Surrogate-model predictions

With estimated r2SCAN+rVV10, we obtain for cubic ErNiSb (110) with an orthorhombic NaAlF4 (010) overlayer a work of separation W_sep of 0.5 J m⁻².
With estimated r2SCAN+rVV10, we obtain for monoclinic GdTaO4 (010) with a tetragonal YB4 (100) overlayer (remark: this method failed a lab check: work of separation) a work of separation W_sep of 1.35 J m⁻².
With estimated r2SCAN+rVV10, we obtain for orthorhombic W2C (010) with a cubic LuPd (110) overlayer a work of separation W_sep of 3.62 J m⁻².
Calculations on cubic Rb2TeCl6 (111) with a cubic Au (111) overlayer with estimated r2SCAN+rVV10 (remark: this method failed a lab check: work of separation) yield a work of separation W_sep of 0.36 J m⁻².
Calculations on hexagonal LaCu2 (10-11) with a tetragonal NbPd3 (001) overlayer with estimated r2SCAN+rVV10 yield a work of separation W_sep of 3.14 J m⁻².
Calculations on cubic La2Zr2O7 (110) with a cubic ThNiSn (110) overlayer with estimated r2SCAN+rVV10 yield a work of separation W_sep of 1.01 J m⁻².
Calculations on cubic Cu (100) with an orthorhombic PdSi (111) overlayer with estimated r2SCAN+rVV10 yield a work of separation W_sep of 2.97 J m⁻².
With estimated r2SCAN+rVV10, we obtain for cubic TbHg (110) with a hexagonal AlB2 (10-12) overlayer a work of separation W_sep of 2.63 J m⁻².
Calculations on cubic InP (110) with an orthorhombic CaAg (001) overlayer with estimated r2SCAN+rVV10 (remark: this method failed a lab check: work of separation) yield a work of separation W_sep of 1.59 J m⁻².
Calculations on cubic NbFeSb (100) with a cubic KF (100) overlayer with estimated r2SCAN+rVV10 yield a work of separation W_sep of 0.57 J m⁻².
With estimated r2SCAN+rVV10, we obtain for P63/m Nb3Te4(10-10) on F-43m ZnSe(100) (remark: this method failed a lab check: work of separation) a work of separation W_sep of 0.77 J m⁻².
With estimated r2SCAN+rVV10, we obtain for the Ni (111)/CaTiO3 (001) interface (remark: this method failed a lab check: a work of adhesion's change between two substrates) a work of separation W_sep of 1.28 J m⁻².
With estimated r2SCAN+rVV10, we obtain for Im-3m Li(100) on R-3c Ga2O3(10-11) (remark: this method failed a lab check: work of separation) a work of separation W_sep of 3.18 J m⁻².
With estimated r2SCAN+rVV10, we obtain for cubic AlP (111)A with a hexagonal V2AlC (0001) overlayer (remark: this method failed a lab check: work of separation) a work of separation W_sep of 3.24 J m⁻².
Calculations on cubic HfIr3 (100) with a cubic HoHg (110) overlayer with estimated r2SCAN+rVV10 yield a work of separation W_sep of 4 J m⁻².
Calculations on Pm-3m ScPd3(100) on Fm-3m Au(110) with estimated r2SCAN+rVV10 yield a work of separation W_sep of 3.48 J m⁻².
With estimated r2SCAN+rVV10, we obtain for cubic Ag3PO4 (110) with a cubic C (110) overlayer a work of separation W_sep of 2.6 J m⁻².
With estimated r2SCAN+rVV10, we obtain for Al(111) on V2C(111) (ζ-Fe2N structure) (remark: this method has passed no lab check, and failed one on pairs that react) a work of separation W_sep of 3.25 J m⁻².
Calculations on the AgMg (110)/MoN (0001) interface with estimated r2SCAN+rVV10 (remark: this method has passed no lab check, and failed one on pairs that react) yield a work of separation W_sep of 2.61 J m⁻².
Calculations on I4/mcm Ta2Ni(211) on P-3m1 HfSe2(0001) with estimated r2SCAN+rVV10 (remark: this method failed a lab check: work of separation) yield a work of separation W_sep of 1.41 J m⁻².
With estimated r2SCAN+rVV10, we obtain for cubic KBr (100) with a rhombohedral BaGeF6 (11-20) overlayer a work of separation W_sep of 0.27 J m⁻².
With estimated r2SCAN+rVV10, we obtain for Zr(0001) on MoN-ended MoN(11−20) (δ-MoN structure) (remark: this method has passed no lab check, and failed one on pairs that react) a work of separation W_sep of 4.53 J m⁻².
With estimated r2SCAN+rVV10, we obtain for cubic TbHg (111) with a tetragonal CoGa3 (111) overlayer a work of separation W_sep of 2.65 J m⁻².
With estimated r2SCAN+rVV10, we obtain for hexagonal MoTe2 (0001) with a tetragonal TaRu (110) overlayer (remark: this method failed a lab check: work of separation) a work of separation W_sep of 1.51 J m⁻².